Machine-learning estimates, not calculations

ML-predicted HSE06 gives C on Si's site next to interstitial C in zircon, ZrSiO4 a binding energy, neutral complex from neutral partners of 2.32 eV.
estimated r2SCAN gives P migration by the vacancy mechanism in Al2O3 [C2/m] (θ-phase, on O's site, paired with a vacancy of O, charge -1) an activation energy for migration of 4.38 eV.
estimated r2SCAN gives Ru on interstitial sites in the +2 charge state in silicon a migration barrier of 1.24 eV.
ML-estimated HSE06 gives the F_O-Sr_Si pair in orthorhombic Si2N2O a binding energy (positive if they attract) (Fermi level at mid-gap) of 3.35 eV.
ML-HSE06 predicts that the first-neighbour pair formed by Fe at a site normally held by Al and In on the La sublattice in rhombohedral LaAlO3 has an equilibrium binding energy at the conduction band's bottom of 0.17 eV.
estimated HSE06 gives a nearest-neighbor pair of a Co_i interstitial and substitutional Si on the In sublattice in c-In2O3 a binding energy for E_F pinned at the host's own trapped hole's level of -0.09 eV.
ML-predicted HSE06 gives the Ni_i defect with As occupying one O site as its nearest neighbour in beta-Ga2O3 an energy released by the reaction As_O(-1) + Ni_i(0) → As_O–Ni_i(-1) of 0.57 eV.
ML-predicted HSE06 gives the Ga_Zn-Zn_i pair in wurtzite ZnO (remark: shallow levels aren't counted) a transition level above valence band (+3/+1) of 2.27 eV.
estimated HSE06 gives a complex of cadmium substituting for silicon and lithium substituting for silicon in α-quartz SiO2 (remark: shallow levels aren't counted) a transition level above valence band (0/-1) of 2.57 eV.
ML-estimated HSE06 gives S substituting for O paired with the As-on-Ge substitution at nearest-neighbour distance in argutite (GeO2) (remark: shallow levels aren't counted) an energy of the +1/-1 transition above the valence band top of 3.44 eV.
surrogate HSE06 gives the nearest-neighbour pair of the Zn_B substitutional defect and substitutional O on the N site in h-BN a reaction energy gain for O_N(+1) + Zn_B(0) → O_N–Zn_B(+1) of 1.67 eV.
ML-predicted HSE06 gives the Mn_Ga-Mn_Ga complex in wurtzite GaN (remark: shallow levels aren't counted) a +2/+1 thermodynamic level (from VBM) of 0.47 eV.
estimated r2SCAN predicts that Sn on interstitial sites in the +4 charge state in Cu2O (cuprite) has a migration barrier of 1.25 eV.
ML-estimated HSE06 predicts that the 1NN complex of a single Si atom replacing C with the C vacancy in 4H-SiC has a pair binding energy at total charge 0 of 1.21 eV.
estimated HSE06 gives a single Ga atom replacing Si with a single Ti atom replacing Si as its nearest neighbour in β-Si3N4 a defect-pair binding energy for Ga_Si(-1) + Ti_Si(-1) → Ga_Si–Ti_Si(-2) of -0.65 eV.
ML-predicted r2SCAN gives H_Ta bound to a nearest-neighbour Ta vacancy in WC-type TaN a long-range migration barrier of 2.81 eV.
ML-predicted HSE06 predicts that Nb on Ga's site next to P on Ga's site in ZB GaAs has a fixed-charge binding energy for Nb_Ga(0) + P_Ga(+1) → Nb_Ga–P_Ga(+1) of 0.31 eV.
ML-estimated HSE06 predicts that Ba at a site normally held by Zr in the first coordination shell of the C-on-O substitution in monoclinic ZrO2 has an energy released by the reaction Ba_Zr(0) + C_O(+6) → Ba_Zr–C_O(+6) of 1.64 eV.
ML-predicted HSE06 gives the nearest-neighbour configuration of Ta occupying one Hf site and an interstitial Hf atom in HfZrO4 [Pc] (an ordered alloy) a binding energy of the 0 complex of 1.18 eV.
ML-HSE06 predicts that a Ge atom occupying a Mg site beside Fe on the Mg site in rock-salt MgO has a binding energy (positive if they attract) (between neutral defects) of 0.42 eV.
estimated HSE06 gives P in place of one Si atom beside Au on the Si site in SiGe, ordered as zinc blende (the real alloy is random) a neutral complex dissociation energy of 1.13 eV.
estimated HSE06 gives P at a site normally held by In immediately neighbouring Si at a site normally held by In in CuAu-I ordered InGaAs2 [P-4m2] (an ordered alloy) (remark: shallow levels aren't counted) a location of ε(+2/+1) above the valence band edge of 0.3 eV.
surrogate HSE06 gives diffusing Fe interstitials with charge +2 in polar orthorhombic HfO2 a hopping barrier for long-range diffusion of 2.78 eV.
surrogate HSE06 predicts that a complex of an As atom occupying a N site and P on the N site in wurtzite AlN (remark: shallow levels aren't counted) has a charge transition level (+1/0) below the conduction band minimum of 3.8 eV.
surrogate r2SCAN predicts that diffusing Ge interstitials with charge +4 in BeO (wurtzite) has a migration barrier of 2.64 eV.
surrogate r2SCAN gives Se(C) diffusing via V(C) in the +1 charge state in diamond a migration energy of 9.16 eV.
ML-estimated HSE06 gives Se on S's site next to interstitial Mn in 2H-MoS2 a binding energy of the complex formed via Se_S(0) + Mn_i(+1) → Se_S–Mn_i(+1) of 0.02 eV.
ML-predicted HSE06 gives Ge on In's site next to Mg on In's site in zinc-blende InP [F-43m] a binding energy (Fermi level at the conduction band's bottom) of 0.29 eV.
ML-estimated HSE06 predicts that the Mo interstitial [+3] in ZnTe [F-43m] (zinc-blende) has a migration barrier of 1.48 eV.
ML-predicted r2SCAN predicts that interstitially diffusing Cr [+2] in YOF [R-3m] (rhombohedral) has a rate-limiting migration barrier of 2.05 eV.
surrogate HSE06 gives a complex of one Ta atom in place of a host Hf atom and Sn at a site normally held by Hf at nearest-neighbour separation in zircon-type HfSiO4 a neutral complex dissociation energy of 0.02 eV.
ML-predicted HSE06 predicts that Co migration by the interstitial mechanism in SnO [P4/nmm] (tetragonal, charge 0) has an activation energy for migration of 0.57 eV.